Surrogate-model predictions

Compound	Method	Remark	Work of separation W_sep [J/m2]
tetragonal Hf3Si2(100) covered by tetragonal molybdenum monoboride (001)	estimated r²SCAN+rVV10	-	4.03
ζ-Fe2N-type divanadium carbide (110) covered by monoclinic Hf2Te(001)	estimated r²SCAN+rVV10	-	2.3
cubic cadmium sulfide (110) covered by cubic pyrochlore calcium pyroniobate (110)	estimated r²SCAN+rVV10	-	0.39
cation-ordered rock-salt lithium orthoniobate (100) covered by cubic sodium bromide (100)	estimated r²SCAN+rVV10	-	0.32
cubic barium stannate (100) covered by cubic thorium dioxide (110)	estimated r²SCAN+rVV10	-	1.56
chalcopyrite magnesium germanium phosphide (001) covered by orthorhombic copper monotelluride (001)	estimated r²SCAN+rVV10	this method failed a lab check: work of separation	0.3
tetragonal manganese dioxide (101) covered by monoclinic HgCdO2(11-1)	estimated r²SCAN+rVV10	-	1.27
monoclinic Pt3Si(10-1) covered by hexagonal tungsten carbide (10-11)	estimated r²SCAN+rVV10	-	4.38
Fm-3m Be2C(111) on P-3c1 Mg4Nb2O9(0001)	estimated r²SCAN+rVV10	-	1.61
trigonal CaZn2As2(0001) covered by hexagonal thulium(0001)	estimated r²SCAN+rVV10	this method failed a lab check: work of separation	2.27
rhombohedral sodium bifluoride (01-12) covered by M-GdNbO4(010)	estimated r²SCAN+rVV10	-	0.64
cubic cesium tellurium bromide (100) covered by MgCu2-type HfMo2(100)	estimated r²SCAN+rVV10	this method failed a lab check: work of separation	0.72
interface between hafnium(0001) and β-silicon nitride-structured silicon nitride (10−10)	estimated r²SCAN+rVV10	this method failed its lab check	3.27
Cmce CoGe2(110) on F-43m AlAs(110)	estimated r²SCAN+rVV10	this method failed a lab check: work of separation	1.46
interface between silver(111) and Sn-terminated zirconium tin carbide (0001)	estimated r²SCAN+rVV10	this method has passed no lab check, and failed one on pairs that react	1.97
rhombohedral Bi3Se4(0001) covered by orthorhombic Cu2SnTe3(101)	estimated r²SCAN+rVV10	-	0.46
Fd-3m Pd13Te3(111) on P-3m1 Mg3Sb2(0001)	estimated r²SCAN+rVV10	this method failed a lab check: work of separation	2.62
hexagonal zinc oxide (11-20) covered by trigonal MgAl2C2(0001)	estimated r²SCAN+rVV10	-	1.87
Ti(0001) on Ti-ended PbTiO3(100) (tetragonal perovskite structure)	estimated r²SCAN+rVV10	this method failed a lab check: a work of adhesion's change between two substrates	3.56
interface between calcium(111) and ceria(111)	estimated r²SCAN+rVV10	this method failed a lab check: a work of adhesion's change between two substrates	2.59
Pt(001) on TiO2(001) (brookite structure)	estimated r²SCAN+rVV10	this method failed a lab check: a work of adhesion's change between two substrates	1.29
P-6m2 TaN(10-10) on Pnma Sb2S3(100)	estimated r²SCAN+rVV10	this method failed a lab check: work of separation	0.42
Im-3m Mo(100) on Fm-3m Co2FeGa(100)	estimated r²SCAN+rVV10	-	5.09
orthorhombic platinum silicide (100) covered by orthorhombic Y3Ge5(011)	estimated r²SCAN+rVV10	-	2.39